# A fitted model's guesses for materials that may not exist (not simulated directly)

Sr2CaWO6 (space group No. 12) by ML-r2SCANh -> estimated band gap including spin-orbit coupling 4.3 eV